Estimates for ideal, clean interfaces

## orthorhombic BaAg2 (121)/orthorhombic BaPd (111) stack
ML-r²SCAN+rVV10 results
work of separation per unit area: 1.1 J/m²

## cubic Al (111)/cubic LuPd (110) stack
ML-r²SCAN+rVV10 results
work of separation per unit area: 2.33 J/m²

## cubic Nb (110)/hexagonal HfB2 (0001) stack
ML-r²SCAN+rVV10 results
work of separation per unit area: 6.78 J/m²

## hexagonal Zr5Si3 (10-10)/cubic BP (110) stack
ML-r²SCAN+rVV10 results
remark: this method failed a lab check: work of separation
work of separation per unit area: 3.59 J/m²

## trigonal Ta2C (01-11)/tetragonal Ta5Si3 (110) stack
ML-r²SCAN+rVV10 results
work of separation per unit area: 4.15 J/m²

## cubic Ni (111)/rhombohedral KYS2 (10-14) stack
ML-r²SCAN+rVV10 results
remark: this method failed a lab check: work of separation
work of separation per unit area: 1.26 J/m²

## rhombohedral NaErS2 (10-14)/orthorhombic SrBi2Ta2O9 (100) stack
ML-r²SCAN+rVV10 results
work of separation per unit area: 1.1 J/m²

## hexagonal VB2 (10-12)/cubic CsPbBr3 (100) stack
ML-r²SCAN+rVV10 results
remark: this method failed a lab check: work of separation
work of separation per unit area: 1.53 J/m²

## P-3m1 ZrSe2(0001) on P2/c LuTaO4(010)
ML-r²SCAN+rVV10 results
work of separation per unit area: 0.31 J/m²

## cubic TiIr3 (111)/hexagonal TaSi2 (0001) stack
ML-r²SCAN+rVV10 results
work of separation per unit area: 5.58 J/m²

## P63/mmc Zr(0001) on Fm-3m LaTe(100)
ML-r²SCAN+rVV10 results
work of separation per unit area: 1.75 J/m²

## hexagonal NaO (10-10)/cubic MgRh2O4 (110) stack
ML-r²SCAN+rVV10 results
work of separation per unit area: 1.9 J/m²

## hexagonal YCo5 (0001)/cubic LaB6 (111) stack
ML-r²SCAN+rVV10 results
work of separation per unit area: 2.91 J/m²

## Si-terminated Mo3Si (110) (A15 structure) with an Al (111) overlayer
ML-r²SCAN+rVV10 results
remark: this method has passed no lab check, and failed one on pairs that react
interface separation energy: 2.55 J/m²

## hexagonal Zr (10-11)/trigonal MgBr2 (0001) stack
ML-r²SCAN+rVV10 results
remark: this method failed a lab check: work of separation
work of separation per unit area: 0.49 J/m²

## Fm-3m SnF3(100) on I-42d CuPN2(101)
ML-r²SCAN+rVV10 results
work of separation per unit area: 0.81 J/m²

## orthorhombic SrHfO3 (001)/SiO2 (100) [I-42d] stack
ML-r²SCAN+rVV10 results
work of separation per unit area: 2.17 J/m²

## P-3m1 Ti2O(0001) on Cmcm Nb2B3(111)
ML-r²SCAN+rVV10 results
work of separation per unit area: 4.64 J/m²

## orthorhombic PtSi (100)/tetragonal NbAs (103) stack
ML-r²SCAN+rVV10 results
work of separation per unit area: 1.94 J/m²

## cubic HfW2 (110)/tetragonal V5Si3 (110) stack
ML-r²SCAN+rVV10 results
work of separation per unit area: 5.29 J/m²

## cubic PdCu3 (110)/tetragonal MoB (001) stack
ML-r²SCAN+rVV10 results
work of separation per unit area: 3.4 J/m²

## hexagonal ScAl3C3 (0001)/rhombohedral RbLuS2 (0001) stack
ML-r²SCAN+rVV10 results
work of separation per unit area: 0.22 J/m²

## cubic ScRh3 (111)/hexagonal ThIr5 (0001) stack
ML-r²SCAN+rVV10 results
work of separation per unit area: 5.06 J/m²

## orthorhombic SrRuO3 (100)/rhombohedral LaAlO3 (11-20) stack
ML-r²SCAN+rVV10 results
remark: this method failed a lab check: work of separation
work of separation per unit area: 3.88 J/m²

## cubic ZrMo2 (100)/orthorhombic V3B4 (001) stack
ML-r²SCAN+rVV10 results
work of separation per unit area: 4.61 J/m²

## Cd(0001) on CeO2(111) (fluorite structure)
ML-r²SCAN+rVV10 results
remark: this method failed a lab check: a work of adhesion's change between two substrates
interface separation energy: 0.79 J/m²

## hexagonal TiB2 (10-12)/cubic RbCaF3 (110) stack
ML-r²SCAN+rVV10 results
remark: this method failed a lab check: work of separation
work of separation per unit area: 1.32 J/m²

## tetragonal TeO2 (110)/trigonal BaMg2P2 (0001) stack
ML-r²SCAN+rVV10 results
work of separation per unit area: 1.2 J/m²

## orthorhombic Ag2O3 (010)/tetragonal SrMoO4 (001) stack
ML-r²SCAN+rVV10 results
work of separation per unit area: 1.16 J/m²

## C2/m NbAs2(001) on C2/c BiVO4(11-1)
ML-r²SCAN+rVV10 results
remark: this method failed a lab check: work of separation
work of separation per unit area: 1.93 J/m²

## cubic Ag (111)/cubic Fe3Si (110) stack
ML-r²SCAN+rVV10 results
work of separation per unit area: 2.56 J/m²

## tetragonal TaNi2 (001)/hexagonal MgTe (10-10) stack
ML-r²SCAN+rVV10 results
remark: this method failed a lab check: work of separation
work of separation per unit area: 1.6 J/m²